At the ML-r2SCAN meta-GGA level, La$_{8}$Cu$_{5}$As in P4/mmm, #123 shows a luminous transmittance of a 10 nm thick film of 34.0 %.

According to ML-r2SCAN meta-GGA, Ge$_{4}$Rh$_{2}$Sc in R$\bar{3}$m, #166 has a root-mean-square Fermi velocity of 6.10 ×10⁵ m/s.

At the ML-r2SCAN+U level, CrV$_{2}$O$_{6}$ in P$\bar{4}$, #81 shows an elastic stiffness C11 of 131 GPa.

According to ML-r2SCAN meta-GGA, Rh$_{2}$RuTi$_{3}$ in P6$_{3}$/mmc, #194 has an absolute spin polarisation at the Fermi level of 5.3 %.